These calculated values have been blurred a little, so none is exact

Within approximate r2SCAN, S_i(0) in CdTe in F-43m (zinc-blende) (remark: The final single points moved r2SCAN's barrier by +0.14 eV, so it depends on the k-points, or on which electronic state a run finds) is found to have an activation energy for migration (in all three dimensions) of 0.48 eV.

Within approximate r2SCAN, Ni-site Nb with an adjacent Ni vacancy in fcc Ni is found to have a kinetic barrier to long-range diffusion (in all three dimensions) of 1.21 eV.

Within approximate r2SCAN, Mg-site Sn with an adjacent Mg vacancy, q = 0 in MgO (rock-salt) is found to have a migration barrier (in all three dimensions) of 2.49 eV.

Diffusing Au interstitials with charge +1 in BAs in F-43m (zinc-blende) was studied in approximate r2SCAN, where its migration barrier (in all three dimensions) equals 1.07 eV.

Au_int [+1] in wurtzite BeO was studied in approximate r2SCAN, where its kinetic barrier to long-range diffusion (within the (0 0 1) plane) equals 1.21 eV.

The Au interstitial [+1] in GaN (wurtzite) was studied in approximate r2SCAN, where its migration barrier (within the (0 0 1) plane) equals 1.07 eV.

The -2 state of vacancy-mediated Ga_Si (V_Si partner) in 3C-SiC (unpaired electrons: 3) was studied in approximate r2SCAN (remark: The lowest form has the vacancy as far from the guest as the definition allows, so they may repel, and be kept together only by the definition; If the spin changes on the way, to 1 unpaired electrons, the barrier in r2SCAN could be as low as 3.69 eV; If the spin changes on the way, to 1 unpaired electrons, the barrier in HSE06 could be as low as 3.60 eV), where its migration enthalpy (in all three dimensions) equals 4.06 eV.

Within approximate r2SCAN, La substituting Ti and migrating via a Ti vacancy in charge state -5 in TiO2 (rutile) (remark: The guest and the vacancy have formal charges of one sign, so they may repel, and be kept together only by the definition) is found to have a migration barrier (in all three dimensions) of 1.97 eV.

Pt on interstitial sites in the +2 charge state in tetragonal SrTiO3 was studied in approximate r2SCAN, where its rate-limiting migration barrier (in all three dimensions) equals 3.1 eV.

F_i in NiSi2 in Fm-3m (fluorite-type) was studied in approximate r2SCAN, where its migration barrier (in all three dimensions) equals 0.85 eV.

Within approximate r2SCAN, interstitially diffusing Zn with charge +2 in rutile GeO2 is found to have a kinetic barrier to long-range diffusion (along [0 0 1]) of 0.03 eV.

Within approximate HSE06, Zr on the In site paired with a In vacancy in charge state -2 in In2O3 in Ia-3 (bixbyite) is found to have a hopping barrier for long-range diffusion (in all three dimensions) of 3.09 eV.

Within approximate HSE06 hybrid DFT, vanadium migration by the interstitial mechanism in Si3N4 in P63/m (β-phase, charge +2, unpaired electrons: 3) is found to have a migration barrier (along [0 0 1]) of 1.49 eV.

Within approximate HSE06, indium hopping via vacancies in ZnS in F-43m (zinc-blende, on Zn's site, paired with a vacancy of Zn, charge -1) is found to have a migration barrier (in all three dimensions) of 1.18 eV.

Substitutional Sb on the As sublattice diffusing with a As vacancy, q = +1 in AlAs (zinc-blende) was studied in approximate r2SCAN (remark: The lowest form's or the saddle's largest moves, in the smaller cell and then in HSE06, add up to over 0.8 Å, so HSE06's value is less sure), where its diffusion barrier (in all three dimensions) equals 2.48 eV.

Within approximate r2SCAN, Ta_Zr–V_Zr pair in ZrN in Fm-3m (rock-salt) is found to have an activation energy for migration (in all three dimensions) of 4.87 eV.

Within approximate HSE06, the +1 state of Zr on interstitial sites in silicon (unpaired electrons: 3) (remark: If the spin changes on the way, to 1 unpaired electrons, the barrier in r2SCAN could be as low as 2.15 eV; If the spin changes on the way, to 1 unpaired electrons, the barrier in HSE06 could be as low as 2.20 eV) is found to have an energy barrier for diffusion (excluding formation) (in all three dimensions) of 2.96 eV.

Within approximate r2SCAN, vacancy-assisted In on B sites (with V_B) [-3] in cubic BN is found to have a hopping barrier for long-range diffusion (in all three dimensions) of 3.47 eV.

Within approximate HSE06, Pt in interstitial configuration, q = 0 in ZnTe in F-43m (zinc-blende) is found to have a migration barrier (in all three dimensions) of 0.5 eV.

Within approximate HSE06, N atom at an interstitial site in the 0 charge state in GaAs in F-43m (zinc-blende, unpaired electrons: 1) is found to have a migration barrier (in all three dimensions) of 1.27 eV.

Interstitial Sn with charge 0 in Sc2O3 in Ia-3 (bixbyite) was studied in approximate HSE06, where its migration barrier (in all three dimensions) equals 2.88 eV.

Within approximate r2SCAN, Sn_C–V_C pair carrying total charge -2 in diamond (remark: r2SCAN's barrier changed by -0.90 eV from the smaller supercell to the larger, so it may not be converged in the cell's size) is found to have a migration barrier (in all three dimensions) of 10.39 eV.

Within approximate r2SCAN, Ar in interstitial configuration carrying total charge 0 in α-Al2O3 (remark: The lowest form's or the saddle's largest moves, in the smaller cell and then in HSE06, add up to over 0.8 Å, so HSE06's value is less sure) is found to have a long-range migration barrier (within the (0 0 1) plane) of 1.09 eV.

Co migration by the vacancy mechanism in TiN in Fm-3m (rock-salt, on Ti's site, paired with a vacancy of Ti) was studied in approximate r2SCAN (remark: The lowest form has the vacancy as far from the guest as the definition allows, so they may repel, and be kept together only by the definition), where its migration barrier (in all three dimensions) equals 3.46 eV.